Estimated by a model fitted to DFT

formula, functional, remark, work of interfacial separation [J/m2]
NbTe4(110) deposited on CaSO4(001), surrogate r²SCAN+rVV10, this method failed a lab check: work of separation, 0.2
Pmmn Ag3Sn(021) on P63/mmc Hf(10-11), surrogate r²SCAN+rVV10, -, 3
Ti2O(0001) deposited on K3AuO(110), surrogate r²SCAN+rVV10, this method failed a lab check: work of separation, 0.9
SrSi6N8(010) deposited on RbDyS2(0001), surrogate r²SCAN+rVV10, -, 0.3
Zr3Al3C5(0001) deposited on LaTe(100), surrogate r²SCAN+rVV10, -, 1.5
P63/mmc Co(0001) on P-3m1 La2O2S(0001), surrogate r²SCAN+rVV10, this method failed a lab check: work of separation, 1.1
TbZn(100) deposited on Ti(10-10), surrogate r²SCAN+rVV10, -, 3.3
Cr3C2(001) deposited on Ta3AlC2(0001), surrogate r²SCAN+rVV10, -, 5.4
NiAs(10-10) deposited on MgSe(100), surrogate r²SCAN+rVV10, this method failed a lab check: work of separation, 0.4
ThTe(110) deposited on K(100), surrogate r²SCAN+rVV10, -, 0.5
Cr2AlC(0001) deposited on GeF2(101), surrogate r²SCAN+rVV10, this method failed a lab check: work of separation, 1.9
BaNb4O6(001) deposited on MoP(10-11), surrogate r²SCAN+rVV10, -, 2